The following values are all machine-learning estimates of the named functional's results, rather than calculations or measurements. Some random noise has been added.

Turning to the Sn-on-Si substitution at the buried interface of ScCu-covered Si(001) (remark: an idealized interface), the ML-estimated DFT-r2SCAN segregation energy (negative when the best interface site is more stable than a site inside the semiconductor) amounts to -0.1 eV.
For Sc(0001) on MgAl2O4(001) with O at 7.7 atoms per nm² trapped beneath the film (remark: this method failed a lab check: a work of adhesion's change between two substrates), the relaxed adhesion energy (work per area to split the interface, minimized over which surface keeps the impurity) at the ML-estimated r2SCAN+rVV10 level of theory is 1.5 J m⁻².
In the ML-estimated DFT-HSE06 description of a monovacancy with three Mg and one Si substituted in its first shell in α-germanium (remark: all defects neutral), the total vacancy-dopant binding energy is 3.4 eV.
Going by ML-estimated DFT-HSE06, the Eb (neutral pair from neutral constituents, positive if bound) for a nearest-neighbor As_Si–As_Si pair in zinc-blende SiGe (F-43m, cubic, ordered alloy) should be 0.34 eV.
Next is Nb(110) on MgO(001) with O impurities at 9.9e14 cm⁻² between them (remark: not checked against measurements), where ML-estimated DFT-r2SCAN puts the work of separation after relaxation at 0.4 J m⁻².
